Q: What does ML-HSE06 give for BaCl4O7 (space group P63/m, hexagonal)?
A: The predicted band gap is 4.47 eV.

Task: estimate the ML-r2SCAN with HSE06 band edges result for Si on Sc's site in CaSc2Si3O10 (space group P21/m) (in the growth that favours it most) (remark: further charges may be stable).
Answer: formation energy with Fermi level in mid gap 1.49 eV

Q: What does ML-r2SCAN give for amorphous Hf69B17Ca14 oxide (remark: a learned potential made the glass)?
A: The static dielectric constant is 15.7.

Task: estimate the ML-r2SCAN result for the GaBiO3(2 1 1) surface (space group P23, cubic) (from the bulk band edges).
Answer: ionization potential 6.81 eV

Q: What does ML-r2SCAN with HSE06 band edges give for the WIr/AlGaN2(0001) metal-semiconductor junction (remark: this method failed a lab check)?
A: The electron barrier is 2.12 eV.

Q: What does ML-r2SCAN give for the (21-30) surface of Zr5Hg3Si (space group P63/mcm)?
A: The surface energy is 1.63 J/m2.

Q: What does ML-r2SCAN give for CsH2PO4 (space group Fdd2, orthorhombic)?
A: The static dielectric constant is 5.90.

Task: estimate the ML-r2SCAN result for BaCa6V4O17 (space group R-3m, rhombohedral).
Answer: static dielectric constant 14.9

Task: estimate the ML-RPBE result for the (20-23) surface of Ni2Mg2Ge (space group P63/mmc).
Answer: adsorption energy of C by RPBE 2.56 eV

Task: estimate the ML-r2SCAN+rVV10 with HSE06 band edges result for orthorhombic LaRh(010) on top of tetragonal HfO2(101) (remark: this method failed a lab check).
Answer: electron barrier 1.75 eV

Q: What does ML-r2SCAN give for Ca2OF5 (space group C2/m, monoclinic)?
A: The electronic permittivity is 2.40.

Q: What does ML-r2SCAN+U give for TmClTeO6 (space group C2/c, monoclinic)?
A: The shear modulus is 45.3 GPa.

Task: estimate the ML-LDA result for the Ca3Ga3N5(1 0 -1) surface (space group P-1, triclinic).
Answer: ionization potential 3.53 eV

Q: What does ML-r2SCAN+rVV10 give for a-Ca–Si–O–N (27.3 at.% Ca, 16.1 at.% Si, 51 at.% O and 5.7 at.% N) (remark: a learned potential made the glass)?
A: The formation energy is -3.05 eV/atom.

Task: estimate the ML-r2SCAN result for the Sc2Ni6Ga(2 0 -1) surface (space group C2/m, monoclinic).
Answer: surface energy 1.96 J/m2

Task: estimate the ML-r2SCAN result for the (021) surface of Zr3Ge3Pd2Au4 (space group Cmcm).
Answer: work function 4.47 eV

Task: estimate the ML-r2SCAN+rVV10 with HSE06 band edges result for orthorhombic PdF4(100) grown on antifluorite Li2O(111).
Answer: valence offset (film less substrate) -0.96 eV

Q: What does ML-r2SCAN give for DyCoC2 (space group Amm2, orthorhombic)?
A: The plasma frequency is 2.18 eV.

Task: estimate the ML-r2SCAN+D4 result for Y3InN4 (space group P2/m, monoclinic).
Answer: predicted band gap 1.29 eV

Task: estimate the ML-r2SCAN result for an isolated Sc solute atom in Ir (space group Fm-3m, cubic).
Answer: heat of solution from its element -2.41 eV

Task: estimate the ML-r2SCAN+rVV10 result for Ba3Co2Cu3SnGe3 (space group P4mm, tetragonal).
Answer: formation energy -0.31 eV/atom

Q: What does ML-r2SCAN+rVV10 give for Y3AuIn2Zr2S8 (space group P-4, tetragonal)?
A: The predicted band gap is 0.44 eV.

Q: What does ML-r2SCAN with HSE06 band edges give for Va(Ge) in GeIrSe (space group P21/c, monoclinic) (remark: further charges may be stable)?
A: The transition level above valence band (0/-1) is 0.72 eV.

Task: estimate the ML-r2SCAN result for the V5FeCo2Sb2(0 0 1) surface (space group Pmm2, orthorhombic).
Answer: surface energy 1.42 J/m2